Estimates for ideal, clean interfaces

With ML-predicted r2SCAN+rVV10, we obtain for BaZnOS(010) [Cmcm] grown on CaH2(011) [Pnma] an ideal work of separation (W_sep) of 0.53 J m-2.
With ML-predicted r2SCAN+rVV10, we obtain for TiSi2(010) [Fddd] grown on BAs(110) [F-43m] (remark: this method failed a lab check: work of separation) an ideal work of separation (W_sep) of 1.88 J m-2.
With ML-predicted r2SCAN+rVV10, we obtain for Ru7B3(0001) [P6_3mc] grown on CaF2(111) [Fm-3m] (remark: this method failed a lab check: work of separation) an ideal work of separation (W_sep) of 1.06 J m-2.
Calculations on Rb2Se(110) [Fm-3m] grown on HgCdTe2(100) [P-4m2] [zincblende (110)] with ML-predicted r2SCAN+rVV10 yield an ideal work of separation (W_sep) of 0.5 J m-2.
Calculations on TiGa3(001) [I4/mmm] grown on GaN(10-10) [P6_3mc] with ML-predicted r2SCAN+rVV10 (remark: this method failed a lab check: work of separation) yield an ideal work of separation (W_sep) of 2.08 J m-2.
Calculations on InTe(100) [Fm-3m] grown on Y2BiO2(001) [I4/mmm] with ML-predicted r2SCAN+rVV10 yield an ideal work of separation (W_sep) of 1.98 J m-2.
Calculations on Cd(10-10) [P6_3/mmc] grown on InN(11-20) [P6_3mc] with ML-predicted r2SCAN+rVV10 (remark: this method failed a lab check: work of separation) yield an ideal work of separation (W_sep) of 1.57 J m-2.
With ML-predicted r2SCAN+rVV10, we obtain for AuZn(110) [Pm-3m] grown on LaSb(100) [Fm-3m] an ideal work of separation (W_sep) of 1.39 J m-2.
Calculations on Pmmn CuTe(001) on Fm-3m PbF2(110) with ML-predicted r2SCAN+rVV10 (remark: this method failed a lab check: work of separation) yield an ideal work of separation (W_sep) of 0.24 J m-2.
With ML-predicted r2SCAN+rVV10, we obtain for NaMgF3(001) [Pnma] grown on GdGaO3(001) [Pnma] an ideal work of separation (W_sep) of 2.38 J m-2.
Calculations on Ca2GeO4(100) [Pnma] grown on La2O3(0001) [P-3m1] with ML-predicted r2SCAN+rVV10 yield an ideal work of separation (W_sep) of 0.9 J m-2.
With ML-predicted r2SCAN+rVV10, we obtain for Fm-3m Pd(111) on Fm-3m Li2S(111) (remark: this method failed a lab check: work of separation) an ideal work of separation (W_sep) of 1.07 J m-2.
Calculations on Fd-3m CoAl2O4(111) on R-3m Al4C3(0001) with ML-predicted r2SCAN+rVV10 yield an ideal work of separation (W_sep) of 0.84 J m-2.
Calculations on Ni3C(11-23) [R-3c] grown on NdCd(100) [Pm-3m] with ML-predicted r2SCAN+rVV10 yield an ideal work of separation (W_sep) of 3.8 J m-2.
With ML-predicted r2SCAN+rVV10, we obtain for Cmcm YGe3(010) on Im-3m Na(100) an ideal work of separation (W_sep) of 1.24 J m-2.
With ML-predicted r2SCAN+rVV10, we obtain for Au(110) [Fm-3m] grown on Ca2V2O7(001) [P-1] (remark: this method failed a lab check: work of separation) an ideal work of separation (W_sep) of 0.72 J m-2.
With ML-predicted r2SCAN+rVV10, we obtain for TbZn(110) [Pm-3m] grown on PtAl(110) [P2_13] an ideal work of separation (W_sep) of 3.33 J m-2.
Calculations on Cr5B3(101) [I4/mcm] grown on Fe3O4(110) [Fd-3m] with ML-predicted r2SCAN+rVV10 yield an ideal work of separation (W_sep) of 3.81 J m-2.
Calculations on Co(10-10) [P6_3/mmc] grown on InN(0001)B [P6_3mc] with ML-predicted r2SCAN+rVV10 (remark: this method failed a lab check: work of separation) yield an ideal work of separation (W_sep) of 3.16 J m-2.
With ML-predicted r2SCAN+rVV10, we obtain for Cd(0001) on top of FeB-structured TiB(101) (remark: this method has passed no lab check, and failed one on pairs that react) a separation work of 2.14 J m-2.
Calculations on PbI2(0001) [P6_3mc] grown on Ga2Te5(100) [I4/m] with ML-predicted r2SCAN+rVV10 yield an ideal work of separation (W_sep) of 0.17 J m-2.
Calculations on Nb(110) [Im-3m] grown on TiO(201) [C2/m] with ML-predicted r2SCAN+rVV10 yield an ideal work of separation (W_sep) of 2.76 J m-2.
With ML-predicted r2SCAN+rVV10, we obtain for Ni3Sn4(100) [C2/m] grown on Ca(100) [Fm-3m] an ideal work of separation (W_sep) of 2.28 J m-2.
Calculations on MgGeO3(11-1) [C2/c] grown on CsN3(100) [I4/mcm] with ML-predicted r2SCAN+rVV10 yield an ideal work of separation (W_sep) of 0.77 J m-2.
With ML-predicted r2SCAN+rVV10, we obtain for ZrH2(112) [I4/mmm] grown on CaMoO4(112) [I4_1/a] (remark: this method failed a lab check: work of separation) an ideal work of separation (W_sep) of 1.48 J m-2.
Calculations on PdTe(10-10) [P6_3/mmc] grown on KInTe2(110) [I4/mcm] with ML-predicted r2SCAN+rVV10 (remark: this method failed a lab check: work of separation) yield an ideal work of separation (W_sep) of 0.62 J m-2.
Calculations on Al(001) on top of bismite-structured Bi2O3(010) with ML-predicted r2SCAN+rVV10 (remark: this method failed a lab check: a work of adhesion's change between two substrates) yield a separation work of 1.06 J m-2.
Calculations on Sr(111) on top of TiAl-terminated antiperovskite-structured Ti3AlC(111) with ML-predicted r2SCAN+rVV10 (remark: this method has passed no lab check, and failed one on pairs that react) yield a separation work of 1.66 J m-2.
With ML-predicted r2SCAN+rVV10, we obtain for CaO(100) [Fm-3m] grown on CdAs2O6(10-12) [P-31m] an ideal work of separation (W_sep) of 1.11 J m-2.
Calculations on P63/mmc Mg(0001) on P-31m SrSb2O6(10-12) with ML-predicted r2SCAN+rVV10 (remark: this method failed a lab check: work of separation) yield an ideal work of separation (W_sep) of 2.22 J m-2.
With ML-predicted r2SCAN+rVV10, we obtain for TiAl(101) [P4/mmm] grown on Cs(110) [Im-3m] an ideal work of separation (W_sep) of 0.74 J m-2.
Calculations on Au(110) [Fm-3m] grown on Ho2O3(110) [Ia-3] with ML-predicted r2SCAN+rVV10 (remark: this method failed a lab check: work of separation) yield an ideal work of separation (W_sep) of 1.18 J m-2.